Estimates from a network trained on simulations for real and hypothetical materials.

ML-r²SCAN+rVV10 predicts that the interface between Cu(111) and Ca-ended CaZrO3(010) (remark: this method failed a lab check) has a work of separation of 1.03 J m⁻².

ML-r²SCAN+rVV10 predicts that the interface between Ag(111) and TaB(111) (remark: this method failed a lab check) has a work of separation of 2.57 J m⁻².

ML-r²SCAN+rVV10 predicts that Rh(001) on Li-ended LiAlO2(101) (γ-LiAlO2 structure) (remark: this method failed a lab check) has a work of separation of 0.99 J m⁻².

ML-r²SCAN+rVV10 predicts that the interface between TiAl(101) and SrMoO4(112) (remark: this method failed a lab check) has a work of separation of 1.46 J m⁻².

ML-r²SCAN+rVV10 predicts that CuAu(101) on Pd2Si(0001) (Fe2P structure) (remark: this method failed a lab check) has a work of separation of 2.59 J m⁻².

ML-r²SCAN+rVV10 gives Co(0001) on LaOBr(001) (matlockite structure) (remark: this method failed a lab check) a work of separation of 0.47 J m⁻².

ML-r²SCAN+rVV10 predicts that the interface between Cu(001) and LaOCl(001) (remark: this method failed a lab check) has a work of separation of 0.49 J m⁻².

ML-r²SCAN+rVV10 gives Bi(0001) on Zr-ended SrZrO3(101) (orthorhombic perovskite structure) (remark: this method failed a lab check) a work of separation of 0.43 J m⁻².

ML-r²SCAN+rVV10 gives the interface between Sr(111) and HfGeO4(112) (remark: this method failed a lab check) a work of separation of 2.39 J m⁻².

ML-r²SCAN+rVV10 predicts that the interface between Ni(111) and IrO2(100) (remark: this method failed a lab check) has a work of separation of 3.14 J m⁻².

ML-r²SCAN+rVV10 gives the interface between Rh(001) and IrO2(101) (remark: this method failed a lab check) a work of separation of 3.27 J m⁻².

ML-r²SCAN+rVV10 predicts that the interface between Au(111) and BaF2(110) (remark: this method failed a lab check) has a work of separation of 0.38 J m⁻².